Estimates from a network trained on simulations for possibly hypothetical materials (not calculations).

monoclinic SnSr$_{5}$Bi$_{4}$ [C2/m] by ML-HSE06 -> predicted band gap 0.00 eV